Within ML-r2SCAN meta-GGA, Ag2MgZn3Al2S8 [P1] is found to have a high-frequency dielectric constant ε∞ of 5.10.